hexagonal BP (P-6m2) | ML-HSE06 | crystal density: 2.87 g/cc
orthorhombic YMg<sub>5</sub>Pd (Cmcm) | ML-r²SCAN | crystal density: 3.41 g/cc
tetragonal SrPtBi (I4<sub>1</sub>md) | ML-r²SCAN+rVV10 | imaginary part of the interband dielectric function at 0.75 eV: 18.7
monoclinic Sr<sub>2</sub>In<sub>3</sub>Ga (Cm) | ML-r²SCAN | C<sub>13</sub>: 19 GPa
orthorhombic Ni<sub>3</sub>GaAl<sub>2</sub> (Cmmm) | ML-r²SCAN | R(633 nm): 34.6 %
KGe2SiP3 (Pmc21) | ML-r²SCAN+rVV10 shifted to the HSE06 gap | long-wavelength refractive-index anisotropy: 0.29
Mo2Cu2CoSiAs2 (P-4m2) | ML-r²SCAN | average acoustic velocity: 3.36 km/s
trigonal La<sub>4</sub>CoNi<sub>2</sub>Sn<sub>4</sub>Pd (P3m1) | ML-r²SCAN | average acoustic velocity: 2.40 km/s
triclinic Sr<sub>2</sub>Mg<sub>3</sub>In<sub>6</sub>WS<sub>16</sub> (P-1) | ML-r²SCAN+rVV10 shifted to the HSE06 gap | optical absorption edge at 10 μm⁻¹ (direct transitions only): 2.87 eV
triclinic Sc<sub>4</sub>Ti<sub>4</sub>TeO<sub>16</sub> (P-1) | ML-r²SCAN | conduction-band density-of-states effective mass: 6.1 m_0
orthorhombic LiCrCl<sub>4</sub> (Imma) | ML-r²SCAN+U+rVV10 shifted to the HSE06 gap | predicted blueshift of the absorption onset from the bandgap: 0.257 eV
tetragonal Mn<sub>3</sub>Sb<sub>6</sub>Te<sub>16</sub>As<sub>3</sub>Se<sub>8</sub> (P4mm), at a temperature of 300 K | ML-r²SCAN+U | κ<sub>L</sub> along c: 0.56 W/m·K
monoclinic AgUO<sub>4</sub> (P2/c) | ML-r²SCAN and HSE06 | largest ω<sub>LO</sub> among the polar modes: 792 cm-1
Ti5ScPt6 (Pnma) | ML-r²SCAN | ħω_p,min: 2.68 eV
tetragonal Nb<sub>4</sub>PtAg (P4/mmm) | ML-r²SCAN | average acoustic velocity: 2.52 km/s
GdAlO3 (Pnma), at 300 K | ML-r²SCAN+U | percentage of κ<sub>lat</sub> carried by phonon coherences: 5.3
MgNiSi3 (Cmmm) | ML-r²SCAN | imaginary part of the interband dielectric function at 1.5 eV: 16.6
rhombohedral Ba<sub>4</sub>In<sub>2</sub>Ga<sub>8</sub>Sn (R3m) | ML-r²SCAN | lowest plasmon excitation energy: 11.1 eV
monoclinic Mn<sub>2</sub>InTe<sub>2</sub>S (Cc) | ML-r²SCAN+rVV10 | C<sub>66</sub>: 13.8 GPa
rhombohedral SrBi<sub>2</sub>Te<sub>4</sub>(0001) (R-3m) | ML-r²SCAN+rVV10 | predicted E<sub>g</sub>(surface): 0.94 eV
tetragonal ThZnAsN (P4/nmm) | ML-r²SCAN shifted to the HSE06 gap | index of refraction n for 589 nm light: 3.81
monoclinic La<sub>2</sub>Zn<sub>3</sub>In<sub>2</sub> (C2/m) | ML-r²SCAN | R(450 nm): 56.0 %
PdCu4In (C2/m) | ML-r²SCAN | dielectric loss factor ε″ at 633 nm wavelength: 8.8
palmierite-type Ba<sub>3</sub>P<sub>2</sub>O<sub>8</sub>(0001) covered by tetragonal Ba<sub>4</sub>As<sub>2</sub>O(001) | ML-r²SCAN+rVV10 | interface dipole potential step ΔV: 1.76 eV